Estimates for ideal, clean interfaces

Within surrogate r2SCAN+rVV10, K(110) on LiGaO2(010) (β-NaFeO2 structure) (remark: this method failed a lab check: a work of adhesion's change between two substrates) is found to have a work of separation of 0.72 J/m².
a MnTe(0001)/InSe(0001) [P-6m2] stack was studied in surrogate r2SCAN+rVV10, where its work of separation equals 0.25 J/m².